Ga2 O1 Ru1 S2 [P2_1, #4] by ML-r2SCAN+rVV10 => predicted band gap 0.25 eV
amorphous HfSiO4/PdSc interface by ML-r²SCAN (remark: a learned potential made the glass) => unrelaxed work of separation 2.31 J/m²
elemental ruthenium [P6_3/mmc, #194], Zn in dilute solid solution by ML-r²SCAN => heat of solution from its element 0.47 eV
S1 Se1 Si1 [Cmmm, #65], P_Si by ML-HSE (remark: further charges may be stable) => transition level above valence band (0/-1) 1.91 eV
As1 Fe1 Ga1 O6 Y1 [Pc, #7] by ML-HSE => predicted band gap 2.76 eV
Ag3Cs2I3Br2 [I4/mmm] by ML-r2SCAN+rVV10 => mean electron mass 0.31 electron masses
P63/mmc Re(10-10) on R-3m B6As(10-11) by ML-r2SCAN+rVV10 with HSE06 band edges (remark: this method failed a lab check) => electron barrier 1.41 eV
PdSn4/ZnO(000-1) stack by ML-r2SCAN with HSE06 band edges (remark: this method failed a lab check) => electron barrier 0.19 eV
beryllium selenate [P3_121, #152] by ML-r²SCAN => electronic permittivity by r2SCAN 2.82
Cu [Fm-3m], dilute Ru solute by ML-r²SCAN => heat of solution from its element 1.06 eV
F-43m TiPtGe(110) with an Immm CsO(010) overlayer by ML-r2SCAN+rVV10 (remark: this method failed a lab check) => work of separation 1.40 J/m²
NaCe(SO4)2·H2O [P3_2, #145] by ML-r2SCAN+U => shear modulus 25.3 GPa
Ca4 Sr3 [I4/mmm, #139] by ML-r²SCAN => energy of formation 0.04 eV per atom
Al7 C4 Ni10 Ta6 Ti2 [P4/mbm, #127] by ML-r²SCAN => shear modulus 117 GPa
ordered Ge0.125Sn0.875O2 [P2/m, #10] by ML-HSE => energy of formation -1.67 eV per atom
amorphous Be0.9Si0.1O1.1/InSb interface by ML-r2SCAN with hybrid band edges (remark: a learned potential made the glass; this method failed a lab check) => electron barrier 4.54 eV
Zr4InC2Sb [P-6m2], neutral Zr vacancy, Zr-rich by ML-r²SCAN => defect formation energy 3.82 eV
B2 Co1 Ti2 [P4/mbm, #127] by ML-r²SCAN => bulk modulus 223 GPa
CsK2Li3Br6 [C2/m] by ML-HSE => predicted band gap 5.58 eV
Cmce LaOS(111) on top of Fd-3m Si(100) by ML-r2SCAN+rVV10 with HSE06 band edges => valence offset (film less substrate) -0.32 eV
TlPbCdBr5 [P21/c], (100) surface by ML-r2SCAN+rVV10 => surface energy 0.23 J/m²
La dissolved in Co at 600 K by ML-r²SCAN => free energy of segregation to grain boundaries -1.98 eV
Ba1 Cs2 Se7 U2 [I4/mmm, #139] by ML-r2SCAN+rVV10 => predicted band gap 0.78 eV
amorphous HfO2/Y3Mo interface by ML-r²SCAN (remark: a learned potential made the glass; this method failed a lab check) => effective work function 3.28 eV